Estimated by a model fitted to DFT

According to estimated r²SCAN+rVV10, Pm-3m NbRh3(100) on I4/mmm Ba3In2O6(001) (remark: this method failed a lab check: work of separation) has a work of separation of 1.9 J/m².

According to estimated r²SCAN+rVV10, YNbO₄(010) with a SnSb₂Te₄(0001) overlayer has a work of separation of 0.3 J/m².

According to estimated r²SCAN+rVV10, Fe(110)/YSi(010) (CrB type) (remark: this method has passed no lab check, and failed one on pairs that react) has a work of separation of 2.7 J/m².

According to estimated r²SCAN+rVV10, Nb₂AlC(0001) with a RuB₂(100) overlayer has a work of separation of 5.1 J/m².

At the estimated r²SCAN+rVV10 level, Ta₂N(11-2-1) with a MnAl(001) overlayer shows a work of separation of 4.2 J/m².

According to estimated r²SCAN+rVV10, SiO₂(001) (I-42d) with an YPd₃(110) overlayer (remark: this method failed a lab check: work of separation) has a work of separation of 2.2 J/m².

At the estimated r²SCAN+rVV10 level, SrPd₅(0001) with a TaO₂(110) overlayer shows a work of separation of 1.9 J/m².

According to estimated r²SCAN+rVV10, Zr₅Si₃(10-10) with a SrRuO₃(100) overlayer has a work of separation of 4 J/m².

According to estimated r²SCAN+rVV10, Pm-3m LuPd(100) on Fm-3m K2Te(110) (remark: this method failed a lab check: work of separation) has a work of separation of 0.8 J/m².

According to estimated r²SCAN+rVV10, Pb(111)/Zr-terminated CaZrO₃(010) (orthorhombic perovskite type) (remark: this method failed a lab check: a work of adhesion's change between two substrates) has a work of separation of 0.6 J/m².

According to estimated r²SCAN+rVV10, SrHCl(001) with a PtSn(10-11) overlayer (remark: this method failed a lab check: work of separation) has a work of separation of 0.5 J/m².

At the estimated r²SCAN+rVV10 level, P-421c Pd4S(001) on Fd-3m Ge(110) (remark: this method failed a lab check: work of separation) shows a work of separation of 3.3 J/m².

At the estimated r²SCAN+rVV10 level, Pm-3m MgAu(100) on P-6m2 LiPd(10-10) shows a work of separation of 2.8 J/m².

According to estimated r²SCAN+rVV10, I4/mcm Ir3Si(001) on Fm-3m Cu(111) has a work of separation of 4.2 J/m².

According to estimated r²SCAN+rVV10, CaHCl(001) with a VB₂(10-12) overlayer (remark: this method failed a lab check: work of separation) has a work of separation of 0.5 J/m².

According to estimated r²SCAN+rVV10, P6/mmm SrPd5(10-10) on R-3m RbHoO2(10-11) (remark: this method failed a lab check: work of separation) has a work of separation of 1 J/m².

According to estimated r²SCAN+rVV10, CsBr(100) with a Cu₃TaTe₄(100) overlayer has a work of separation of 0.4 J/m².

According to estimated r²SCAN+rVV10, ZnF₂(110) with a TiIr₃(110) overlayer (remark: this method failed a lab check: work of separation) has a work of separation of 1.4 J/m².

At the estimated r²SCAN+rVV10 level, Ccce AuSn4(010) on R3m MoS2(0001) (remark: this method failed a lab check: work of separation) shows a work of separation of 0.3 J/m².

According to estimated r²SCAN+rVV10, RuO₂(101) with a TiRe(100) overlayer has a work of separation of 4.4 J/m².

According to estimated r²SCAN+rVV10, P-6m2 MoC(10-10) on F-43m ZrCoBi(100) (remark: this method failed a lab check: work of separation) has a work of separation of 3.5 J/m².

At the estimated r²SCAN+rVV10 level, YH₂(110) with a Fe₃Al₂Si₄(010) overlayer shows a work of separation of 2.5 J/m².

At the estimated r²SCAN+rVV10 level, Fm-3m ZrN(100) on P63/mmc C(0001) shows a work of separation of 0.8 J/m².

According to estimated r²SCAN+rVV10, Fm-3m Mg2Sn(111) on Fm-3m GeTe(111) has a work of separation of 0.7 J/m².